Surrogate-model predictions

crystal  space group  system  functional  remark  result
4H-silicon carbide  -  beryllium substituting for carbon complexed with the vanadium interstitial  estimated HSE06  shallow levels aren't counted  trap level Et − Ev (0/-) 2.48 eV
HfO2  Pca21  interstitial F next to interstitial vanadium (V, which isn't a vacancy)  surrogate HSE06  -  pairing energy (neutral defects, energy cost of separating the pair) 3.4 eV